Properties predicted by machine learning for real and hypothetical materials

We ran ML-HSE06 with spin–orbit coupling on Al0.0625Ga0.9375As0.1875Sb0.8125/Si0.4375Ge0.5625 on In0.5Al0.5As(001) (remark: this method failed a lab check) and found that its valence-band edge of Al0.0625Ga0.9375As0.1875Sb0.8125 above that of Si0.4375Ge0.5625 is 0.24 eV.
When the (0001) facet of iridium (space group P63/mmc) is calculated with ML-r²SCAN, the hydrogen adsorption energy calculated with the r²SCAN functional is -0.55 eV.
We ran ML-r2SCAN+rVV10 with HSE06 band edges on a film of Pm-3m ZrRu(100) on P63mc AlN(10-10) (remark: this method failed a lab check) and found that its Schottky barrier height for electrons is 2.70 eV.
When the (110) facet of As2 Fe5 Ir1 Pb3 (space group P1) is calculated with ML-r²SCAN, the work function Φ is 4.08 eV.
We ran ML-r²SCAN on V_N⁰ in zinc tungsten nitride (Zn4WN4) (space group P-1) (μ_N at the N-rich limit) and found that its formation enthalpy is 1.94 eV.
We ran ML-r²SCAN on titanium tin carbide (Ti4SnC3) (space group P63/mmc) and found that its bulk modulus B0 is 186 GPa.
We ran ML-r²SCAN on the (010) facet of Mn2Pd3Pt intermetallic (space group Cmmm) and found that its specific surface energy is 1.80 J m⁻².
We ran ML-r2SCAN+rVV10 on C14H19NO3 (space group P21) and found that its mh* is 11.0 mₑ.
We ran ML-r²SCAN on the (201) surface of Sc3Si2 (space group P4/mbm) and found that its specific surface energy is 1.47 J m⁻².
When Nb1 O5 Sb1 (space group P21/c) is calculated with ML-r2SCAN+U, the E_f is -2.23 eV atom⁻¹.
We ran ML-r2SCAN, quasi-harmonic to first order on Mo1 Np1 Sb2 Si2 Y2 (space group P-4m2) and found that its mean linear thermal expansion coefficient at room temperature from r2SCAN is 9.9 ×10⁻⁶ K⁻¹.
We ran ML-r²SCAN on a single zirconium impurity atom in fcc aluminum and found that its E_sol relative to the pure solute element is -1.31 eV.